Output of a DFT surrogate for real and hypothetical materials.

- amorphous Si57Al19V15Zn9 oxide: ML-r²SCAN+rVV10 (remark: a learned potential made the glass) formation energy -2.88 eV/atom
- AlxGa1−xN (x = 0.1875)/ZnO, coherently strained to (10−10)-oriented GaN: ML-HSE06 + SOC (remark: this method failed a lab check) hole barrier from the first layer into the second -0.18 eV